Estimated by a model fitted to DFT

estimated HSE06 run on wurtzite GaN, nearest-neighbor pair of interstitial N and substitutional Li on the Ga sublattice (remark: shallow levels aren't counted) finished: +2/+1 ionization level above the VBM = 0.57 eV
surrogate r2SCAN run on ZrO2, interstitial C atoms in charge state 0, tetragonal finished: rate-limiting migration barrier = 1.75 eV
ML-predicted r2SCAN run on Y3Al5O12 in Ia-3d, -3 state of N in interstitial configuration, garnet finished: diffusion barrier = 1.45 eV
ML-estimated HSE06 run on zircon, ZrSiO4, Sb-on-Zr substitution next to Sc substituting for Si finished: binding energy (positive if they attract) (between neutral defects) = 4.51 eV
ML-estimated HSE06 run on bulk 2H-WSe2, nearest-neighbor pair of O in place of one Se atom and substitutional Ag on the W sublattice (remark: shallow levels aren't counted) finished: ε(-1/-2) above the valence band maximum = 0.95 eV
surrogate r2SCAN run on zinc-blende AlAs, Ca_Al with a neighbouring V_Al in the -4 charge state finished: migration barrier = 2.12 eV
ML-predicted HSE06 run on corundum (Al2O3), Re occupying one Al site paired with the H_i defect at nearest-neighbour distance finished: binding energy (positive if they attract) (Re_Al(0) + H_i(-1) → Re_Al–H_i(-1)) = 1.55 eV
estimated HSE06 run on zinc-blende GaSb in F-43m, nearest-neighbor pair of magnesium on the gallium site and beryllium substituting for gallium finished: E_B (neutral) = -0.21 eV
surrogate HSE06 run on m-HfO2, F_O substitutional defect and Re at a site normally held by Hf side by side (remark: shallow levels aren't counted) finished: -1/-2 ionization level above the VBM = 5.39 eV
ML-HSE06 run on 4H-SiC, first-neighbour pair formed by one Cl atom in place of a host Si atom and the Si monovacancy (remark: shallow levels aren't counted) finished: distance of the +2/+1 level below the conduction band = 2.42 eV
surrogate r2SCAN run on CaF2, As_Ca with a neighbouring V_Ca in charge state +1, fluorite-type finished: migration energy = 2.33 eV
surrogate HSE06 run on HfZrO4 in Pc, complex of a Fe_Zr substitution and Si replacing a Hf atom, an ordered alloy (remark: shallow levels aren't counted) finished: position of the -2/-3 level above the VBM = 5.2 eV
ML-HSE06 run on diamond, N on C's site next to interstitial F finished: binding energy (Fermi level at the conduction band's bottom) = 0.45 eV
ML-estimated HSE06 run on hexagonal La2O3, extra, interstitial carbon atom paired with an extra, interstitial chromium atom finished: association energy for C_i(+4) + Cr_i(+4) → C_i–Cr_i(+8) = -1.9 eV
surrogate HSE06 run on rhombohedral LaAlO3, calcium replacing a lanthanum atom next to substitutional rhenium on the aluminum sublattice finished: neutral binding energy = 4.17 eV
ML-predicted HSE06 run on ZnTe in F-43m, complex of substitutional Br on the Te sublattice and a V_Te vacancy finished: binding energy (positive if they attract) (Fermi level at the valence band's top) = -0.38 eV
ML-estimated r2SCAN run on SnO, interstitial Mn atom in the +3 charge state, tetragonal finished: long-range migration barrier = 0.73 eV
surrogate HSE06 run on CuAu-I ordered InGaAs2 in P-4m2, Si-on-Ga substitution and the Ba-on-Ga substitution on neighbouring sites, an ordered alloy finished: complex binding energy for total charge +1 = 0.31 eV
ML-predicted HSE06 run on Si-I, first-neighbour pair formed by an interstitial Li atom and O occupying one Si site finished: binding energy at E_F = the conduction band's bottom = 1.47 eV
surrogate HSE06 run on zinc-blende GaAs in F-43m, Fe substituting for Ga next to substitutional B on the Ga site finished: binding energy for E_F pinned at the valence band's top = 0.02 eV
ML-HSE06 run on zinc-blende InP, interstitial F atom adjacent to one Fe atom in an interstitial position finished: binding energy for F_i(-1) + Fe_i(+1) → F_i–Fe_i(0) = 0.64 eV
ML-estimated HSE06 run on β-Si3N4, nearest-neighbour pair of In substituting for Si and the Sc-on-Si substitution (remark: shallow levels aren't counted) finished: -1/-2 transition level relative to the CBM (downward) = 4.39 eV
ML-predicted r2SCAN run on SiO2, Hf_i carrying total charge 0, α-quartz finished: hopping barrier for long-range diffusion = 1.42 eV
ML-predicted HSE06 run on bixbyite In2O3, Ni_In-S_O complex finished: binding energy of the complex formed via Ni_In(+1) + S_O(+2) → Ni_In–S_O(+3) = 2.31 eV